crystal	space group	system	method	remark	transition level above valence band (+1/0) [eV]
Sr3Ga2O6	I4/mmm, tetragonal	zinc incorporated on the gallium sublattice	ML-DD-RSH-CAM	further charges may be stable	0.87
NaAu(IO3)4	P1, triclinic	hydrogen in an interstitial position	ML-HSE	further charges may be stable	2.57
ZrOS	P213	Nb on Zr's site	ML-r²SCAN with HSE06 band edges	further charges may be stable	2.19
B2O3	Pbcn, orthorhombic	oxygen vacancy	ML-DD-RSH-CAM	further charges may be stable	5.26